| Formula | Space group | Case | Method | Remark | Result |
|---|---|---|---|---|---|
| NPdAgSb | F-43m, cubic | - | ML-HSE06 | - | predicted electronic band gap 0.00 eV |
| In0.5625Al0.4375As/In0.1875Ga0.8125As0.875Sb0.125 on GaAs(001) | - | - | ML-HSE06 with spin–orbit coupling | this method failed a lab check | barrier height for electrons going from In0.5625Al0.4375As to In0.1875Ga0.8125As0.875Sb0.125 -0.22 eV |
| double-layer AgBiP2S6 | - | - | ML-r2SCAN+rVV10 | this method failed a lab check | energy per unit area required to separate the layers 0.267 J/m2 |
| SrSi contact to β-Ga2O3(001) | - | - | ML-r2SCAN | - | interfacial energy σ -2.74 J/m2 |
| Ba2SnO5 | Cm, monoclinic | - | ML-HSE06 | - | high-frequency relative permittivity 3.40 |
| Ba2MgCu | R3m | - | ML-r2SCAN+rVV10 | - | plasma frequency ω_p 2.75 eV |
| LiAlSnSe4 | I-4 | temperature: 300 | ML-r2SCAN | - | mean κ_lat at 300 K with no phonon–isotope scattering (r2SCAN phonon BTE) 4.5 W/m·K |
| Ta(110)/SrMoO4(001) | - | - | ML-r2SCAN+rVV10 | this method failed a lab check | reversible work per unit area to separate the interface into two free surfaces 2.12 J/m2 |
| Na2Mg3F8 | R-3m, rhombohedral | - | ML-r2SCAN | - | m_h* 11.2 m_e |
| Au(111) [Fm-3m] grown on GaN(10-10) [P6_3mc] | - | - | ML-r2SCAN+rVV10 | this method failed a lab check | work per unit area to separate the interface into two free surfaces 1.63 J/m2 |
| InP(111)B [F-43m] with a ZnCl2(110) [Pna2_1] overlayer, lattice match 2 | - | - | ML-r2SCAN+rVV10 with HSE06 band edges | - | barrier height for holes going from ZnCl2 to InP -2.61 eV |
| TaGe2 on AlGaSb2(001) | - | - | ML-r2SCAN | - | interfacial energy σ 1.20 J/m2 |